Surrogate-model predictions

| Compound | System | Theory | Result |
|---|---|---|---|
| orthorhombic Si2N2O | P on Si's site next to Ti on Si's site | estimated HSE06 | pair binding energy at total charge -3 -0.21 eV |
| wurtzite ZnO | single Hf atom replacing Zn directly beside one S atom in place of a host O atom | ML-HSE06 | binding energy (positive if they attract) (Hf_Zn(+2) + S_O(0) → Hf_Zn–S_O(+2)) -0.25 eV |
| quartz-type GeO2 | Mg on Ge's site next to interstitial H | ML-HSE06 | fixed-charge binding energy (q = 0) 1.81 eV |
| bixbyite In2O3 | empty In lattice site as a nearest neighbour of one Te atom in place of a host O atom | surrogate HSE06 | binding energy for E_F pinned at mid-gap 5.48 eV |